* Co3ZnGa3 (#26): ML-r2SCAN meta-GGA bulk modulus 138 GPa
* KCaMn5TlCl14 (#147): ML-HSE06 hybrid DFT predicted band gap 4.36 eV